These calculated values have been blurred a little, so none is exact

## 4H-SiC, substitutional vanadium on the Si site adjacent to substitutional P on the C site
approximate DFT-HSE06 results
binding energy (positive if they attract) (P_C(+1) + vanadium_Si(0) → P_C–vanadium_Si(+1)): 1.07 eV

## wurtzite GaN [P63mc], C on N's site next to Li on Ga's site
approximate DFT-HSE06 results
remark: C_N–Li_Ga can rearrange into a lower defect
binding energy (positive if they attract) (C_N(+1) + Li_Ga(0) → C_N–Li_Ga(+1)): 3.53 eV

## diamond-cubic Ge [Fd-3m], Sb on Ge's site next to interstitial O
approximate DFT-HSE06 results
binding energy (positive if they attract) (Sb_Ge(+1) + O_i(0) → Sb_Ge–O_i(+1)): 0.01 eV

## beta-Ga₂O₃ [C2/m], substitutional Li on the Ga site adjacent to substitutional Ca on the Ga site (LiGa–CaGa)
approximate DFT-HSE06 results
binding energy (positive if they attract) (Fermi level at the conduction band's bottom): -0.71 eV